Rough figures, taken from calculations and perturbed at random.

For the impurity energy at the interface relative to the Si interior of a substitutional B impurity (Ge or Si site) at the Si$_{0.5}$Ge$_{0.5}$-on-Si(111) interface (0.65·10¹⁴ at./cm²) (remark: the alloy is an ordered stand-in), approximate DFT-r2SCAN yields about -0.18 eV.
Approximate DFT-HSE06 E$_{mig}$ along [1 1 0] for S migration by the interstitial mechanism in BeO (P63mc, wurtzite, charge +2): 0.92 eV.
Note on a pair made of a P substitutional on Te and a P substitutional on Te in cubic CdTe (remark: the host may rearrange around P_Te–P_Te(0)): metastable acceptor ionization energy (-/0) with approximate DFT-HSE06 is about 0.60 eV.
Approximate DFT-HSE06 | B on Si's site next to a vacancy of C in 3C-SiC (F-43m) (remark: at or just beyond a band edge in HSE06) | donor ionization energy (0/+) | -0.7 eV
For Co migration by the vacancy mechanism in NiSi2 (Fm-3m, fluorite-type, on Ni's site, paired with a vacancy of Ni) (remark: The final single points moved r2SCAN's barrier by +0.30 eV, so it depends on the k-points, or on which electronic state a run finds; In r2SCAN the search met a form with two or more host atoms on other elements' sites, 2.0 eV under the path's top; The r2SCAN search in 96 sites also met a path whose top is at only about 3.0 eV), approximate DFT-r2SCAN gives the 3D migration barrier as 3.98 eV.
Here the complex binding energy for E$_{F}$ at midgap (energy released on pairing) for a pair made of a Ga antisite on the Zn site and a Zn antisite on the Ga site in monoclinic InGaZnO$_{4}$ (No. 10, ordered alloy structure) is given by approximate DFT-HSE06 as 0.66 eV.
Approximate PBE0 puts the (3-/-) charge transition level above the VBM for a pair made of a Mg substitutional on Si and H in an interstitial position in beta-Si$_{3}$N$_{4}$ at about 5.2 eV.
According to approximate DFT-HSE06, the complex binding energy for neutral pair from neutral constituents (energy released on pairing) for a pair made of a Mg substitutional on Hf and a Mg substitutional on Hf in monoclinic HfO$_{2}$ (No. 14) (remark: the host may rearrange around Mg_Hf–Mg_Hf(0)) equals about 0.86 eV.
The short answer is that the approximate r²SCAN+rVV10 with HSE06 band edges conduction-band edge of Bi$_{2}$MoO$_{6}$ above that of MgH$_{2}$ for Bi$_{2}$MoO$_{6}$(110) on a magnesium hydride (100) substrate is -2.97 eV.
For a system consisting of a pair made of a Se substitutional on As and an As monovacancy in zinc-blende GaAs (No. 216) (remark: Se_As–v_As can rearrange into a lower defect), the approximate DFT-HSE06 metastable (+/2+) charge transition level below the CBM is 1.0 eV.
For a substitutional Se impurity (Ge or Si site) at the Si$_{0.5}$Ge$_{0.5}$-on-Si(001) interface (1.69·10¹⁴ at./cm²) (remark: the alloy is an ordered stand-in), the impurity energy at the interface relative to the Si interior at the approximate DFT-r2SCAN level of theory is -0.09 eV.
Modelling S incorporated on the N sublattice at the Al$_{0.25}$Ga$_{0.75}$N-on-GaN(0001) interface (2.85·10¹⁴ at./cm²) with approximate DFT-r2SCAN, one finds that the E(N site, 2nd GaN atomic layer) − E(main interface site) is about 0.0 eV.
The approximate r²SCAN (VASP, relaxed) value of the Φ$_{Bn}$ shift for Al for Ge in plane 5 (site 3, with 1 Ge and 3 Si as neighbours) at a contact of amorphous Ti0.50(Si,Ge)0.50 on Si0.5Ge0.5, sample 4 is 0.80 eV.
At the approximate r²SCAN with HSE06 band edges level, the Φ$_{Bp}$ for Yb$_{3}$Si$_{5}$/zinc oxide (0001) (remark: this method failed its lab check) is about 3.07 eV.
